Machine-learning estimates, not calculations

1. P6/mmm YSi2 (10-10) with a P21212 Pd7Se4 (010) overlayer: surrogate r2SCAN+rVV10 W_sep 2.73 J m-2
2. P6/mmm SrPd5 (11-21) with a P6/mmm LaZn5 (11-21) overlayer: surrogate r2SCAN+rVV10 W_sep 3.78 J m-2
3. C2/m CuAl(10-1) on Pm-3m TaIr3(100): surrogate r2SCAN+rVV10 W_sep 5.31 J m-2
4. Pbam Ca2SnO4 (010) with a Pm-3m RuAl (111) overlayer: surrogate r2SCAN+rVV10 (remark: this method failed a lab check: work of separation) W_sep 2.59 J m-2
5. P-4m2 HgCdTe2(001) [zincblende (100)] on P42/mnm CoF2(100): surrogate r2SCAN+rVV10 W_sep 0.4 J m-2
6. I4/mmm Ca4P2O (110) with a P6/mmm YCu5 (10-10) overlayer: surrogate r2SCAN+rVV10 (remark: this method failed a lab check: work of separation) W_sep 1.36 J m-2
7. Ni(001) on VSi2(0001) (C40 structure): surrogate r2SCAN+rVV10 (remark: this method has passed no lab check, and failed one on pairs that react) W_sep 4.92 J m-2
8. Pm-3m MgAu(100) on P42/mnm MgSb2O6(100): surrogate r2SCAN+rVV10 (remark: this method failed a lab check: work of separation) W_sep 2.91 J m-2
9. P63/mmc GaSe (0001) with a R-3m KBiS2 (10-14) overlayer: surrogate r2SCAN+rVV10 W_sep 0.27 J m-2
10. Pm-3m TbHg (111) with a Fm-3m TaC (100) overlayer: surrogate r2SCAN+rVV10 W_sep 2.21 J m-2
11. Pnma SrRuO3 (010) with an I-4 Zr3Te (100) overlayer: surrogate r2SCAN+rVV10 W_sep 4.83 J m-2
12. R-3m Sr2NBr (0001) with a P63/mmc MnTe (10-10) overlayer: surrogate r2SCAN+rVV10 W_sep 0.82 J m-2
13. Im-3m Fe (110) with a Pm-3m LaPb3 (110) overlayer: surrogate r2SCAN+rVV10 W_sep 2.21 J m-2
14. Pnma TiB (101) with a Pmmn Ag3Sn (001) overlayer: surrogate r2SCAN+rVV10 W_sep 3.09 J m-2
15. Fm-3m Co2FeSi (111) with a Cmcm Fe3Al2Si4 (001) overlayer: surrogate r2SCAN+rVV10 W_sep 4.91 J m-2
16. I4/mmm Pt2Si (112) with an I4/mmm ZrAl3 (001) overlayer: surrogate r2SCAN+rVV10 W_sep 3.42 J m-2
17. Im-3m Mo (100) with a P63/mmc Hf (0001) overlayer: surrogate r2SCAN+rVV10 W_sep 4.96 J m-2
18. P-62m CaAgAs (10-10) with a P6/mmm HfB2 (0001) overlayer: surrogate r2SCAN+rVV10 (remark: this method failed a lab check: work of separation) W_sep 3.32 J m-2
19. I-42d ZnCN2 (110) with a P63/mmc Nb2GaC (0001) overlayer: surrogate r2SCAN+rVV10 (remark: this method failed a lab check: work of separation) W_sep 1.88 J m-2
20. Fm-3m Rb2Se(110) on R-3 CaSnO3(10-14): surrogate r2SCAN+rVV10 W_sep 0.89 J m-2
21. C2/m Nb6C5 (021) with a Pm-3m TaIr3 (100) overlayer: surrogate r2SCAN+rVV10 W_sep 4.01 J m-2
22. Fm-3m Cu (100) with a P63/mmc NiAs (10-10) overlayer: surrogate r2SCAN+rVV10 W_sep 2.18 J m-2
23. P63/mmc TiSe(10-10) on P42/mnm FeF2(110): surrogate r2SCAN+rVV10 (remark: this method failed a lab check: work of separation) W_sep 1.59 J m-2
24. Pm-3m CsCl (100) with a F-43m AlAs (110) overlayer: surrogate r2SCAN+rVV10 W_sep 0.72 J m-2